Machine-learning estimates for real and hypothetical materials:

BaY4MgZnCdO10 in P4/nmm by ML-DFT (r2SCAN) -> mean linear thermal expansion at 300 K 11.7 ppm/K
orthorhombic Ba₂GeO₄ (barium orthogermanate) in Pnma, orthorhombic by ML-r²SCAN, quasi-harmonic to first order -> mean linear thermal expansion at 300 K by r2SCAN 14.8 10⁻⁶/K
orthorhombic C4 Ta2 Tm1 in Cmcm, orthorhombic by ML-r²SCAN, quasi-harmonic to first order -> mean linear thermal expansion at 300 K by r2SCAN 5.8 10⁻⁶/K
orthorhombic Ca4 S8 Si3 Te2 in Pmn2₁, orthorhombic by ML-r²SCAN+rVV10 -> mean linear thermal expansion at 300 K 13.5 ppm/K
orthorhombic C1 Ta1 Ti1 in Pmn2₁, orthorhombic by ML-r²SCAN, quasi-harmonic to first order -> mean linear thermal expansion at 300 K by r2SCAN 4.8 10⁻⁶/K
monoclinic AlTaO₄ (aluminum tantalate) in C2/m, monoclinic by ML-r²SCAN, quasi-harmonic to first order -> mean linear thermal expansion at 300 K by r2SCAN 2.9 10⁻⁶/K
tetragonal Al8 Ni1 in I4/mmm, tetragonal by ML-r²SCAN, quasi-harmonic to first order -> mean linear thermal expansion at 300 K by r2SCAN 15.9 10⁻⁶/K
hexagonal SrSe (strontium selenide) in P6₃mc, hexagonal by ML-r²SCAN+rVV10, quasi-harmonic to first order -> mean linear thermal expansion at 300 K by r2SCAN 8.4 10⁻⁶/K